Machine-learning estimates, not calculations

When Gd₂BiO₂(001) deposited on YNi₂(100) is calculated with ML-r2SCAN+rVV10, the work of separation (WoS) is 2.44 J m⁻².
When P63/mcm Zr5Al3C(10-10) on Pnma Sb2Se3(101) is calculated with ML-r2SCAN+rVV10 (remark: this method failed a lab check: work of separation), the work of separation (WoS) is 2.23 J m⁻².
We ran ML-r2SCAN+rVV10 on Pd(110) deposited on Co₃O₄(110) (remark: this method failed a lab check: work of separation) and found that its work of separation (WoS) is 2.16 J m⁻².
When CoGe(001) deposited on Si(111) is calculated with ML-r2SCAN+rVV10 (remark: this method failed a lab check: work of separation), the work of separation (WoS) is 3.37 J m⁻².
We ran ML-r2SCAN+rVV10 on P-6m2 TaN(11-20) on Pnnm CuSe2(010) and found that its work of separation (WoS) is 2.6 J m⁻².
When Ag(111) deposited on Ir₃Si₄(100) is calculated with ML-r2SCAN+rVV10, the work of separation (WoS) is 2.19 J m⁻².
We ran ML-r2SCAN+rVV10 on K(110) deposited on B₂O₃(01-11) (remark: this method failed a lab check: work of separation) and found that its work of separation (WoS) is 0.58 J m⁻².
When Cu(100) deposited on YbHg(100) is calculated with ML-r2SCAN+rVV10, the work of separation (WoS) is 2.6 J m⁻².
We ran ML-r2SCAN+rVV10 on Sr₃SnO(100) deposited on ferroelectric orthorhombic ZrO₂(100) (remark: this method failed a lab check: work of separation) and found that its work of separation (WoS) is 1.79 J m⁻².
We ran ML-r2SCAN+rVV10 on PbF₂(111) deposited on RbErS₂(0001) and found that its work of separation (WoS) is 0.28 J m⁻².
We ran ML-r2SCAN+rVV10 on PdHg(110) deposited on cubic ZnS(110) (remark: this method failed a lab check: work of separation) and found that its work of separation (WoS) is 0.69 J m⁻².
We ran ML-r2SCAN+rVV10 on Cr(110) deposited on YF₃(010) (remark: this method failed a lab check: a work of adhesion's change between two substrates) and found that its interfacial cleavage energy is 0.77 J m⁻².